Please note that all values here are machine-learned estimates of the indicated method's results, not actual calculations or measurements. Some random noise has been added.

The short answer is that the surrogate DFT-r2SCAN relaxed interfacial work of separation for rock salt-type LiCl(001) covered first with phosphorus at 7.0 atoms per nm² and then with Hf(0001) (remark: not checked against measurements) is 0.1 J/m².
Q: What is the surrogate DFT-HSE06 binding energy (positive if they attract) (between neutral defects) for a pair made of a substitutional Na dopant and a substitutional Cl dopant (NaGe–ClGe) in diamond-cubic Ge (#227)? A: 3.28 eV.
System: Rh(111)/Si-ended X1 oxyorthosilicate-type La2SiO5(010) with hydrogen at 8.1 atoms per nm² between film and substrate (remark: not checked against measurements); functional: surrogate DFT-r2SCAN; relaxed work of separation (impurity left on the energetically preferred surface): 0.5 J/m².
This section concerns the Sb-Si pair (Sb$_\text{O}$–Si$_\text{O}$) in alpha-Al$_2$O$_3$ (R$\bar{3}$c), whose pairing energy (neutral defects, > 0 is attractive) in surrogate DFT-HSE06 is about 2.1 eV.
Question: For a defect pair of a Ta interstitial and a Ni interstitial in monoclinic hafnia (P21/c), what is the E_b (positive if bound) for neutral defects in surrogate DFT-HSE06? Answer: -0.3 eV.
